Q: What does ML-r²SCAN give for tetragonal Cs2LiYBr6(101) surface (No. 87)?
A: The ionization potential is 6.43 eV.

Task: estimate the ML-r²SCAN result for tetragonal La2TiNbSi2 (No. 115).
Answer: predicted band gap 0.00 eV

Q: What does ML-r²SCAN give for monoclinic Sr8AsN4(001) surface (No. 12)?
A: The surface energy is 0.48 J m-2.

Q: What does ML-r2SCAN+rVV10 give for orthorhombic Fr2PdPo2(011) surface (No. 71)?
A: The ionization potential is 3.11 eV.

Q: What does ML-r²SCAN give for tetragonal Ga2BiO6(310) surface (No. 136)?
A: The r²SCAN ΔE_ads(F) is 1.00 eV.

Task: estimate the ML-r²SCAN result for orthorhombic CdSiAsP(011) surface (No. 24).
Answer: surface energy 0.78 J m-2

Q: What does ML-HSE give for monoclinic La4TiO4S4 (No. 12)?
A: The electronic contribution to the dielectric constant is 5.65.

Task: estimate the ML-r2SCAN+rVV10 result for neutral V_Ac in rhombohedral Ac8PGe4Se3 (No. 166) (Ac-rich).
Answer: E_form 5.29 eV